Estimated by a model fitted to DFT

When a Ba–Re defect pair (Ba_Hf–Re_Hf) in o-hafnium(IV) oxide (space group Pca2₁) is calculated with estimated HSE06 (remark: shallow levels aren't counted), the (0/1-) level relative to the valence band maximum is 3.08 eV.
When a vacancy–Be defect pair (V_Al–Beᵢ) in theta-aluminum(III) oxide (space group C2/m) is calculated with ML-estimated HSE06 (remark: shallow levels aren't counted), the (0/1-) level relative to the valence band maximum is 2.06 eV.
We ran surrogate HSE06 on a Si–Te defect pair (Si_Ca–Te_F) in cubic calcium difluoride (CaF₂) (space group Fm3̄m) (remark: shallow levels aren't counted) and found that its (1+/1-) level relative to the valence band maximum is 7.16 eV.
When Be on Ga's site next to interstitial K in β-Ga2O3 (space group C2/m) is calculated with estimated HSE06 (remark: shallow levels aren't counted), the (1+/0) level relative to the valence band maximum is 0.68 eV.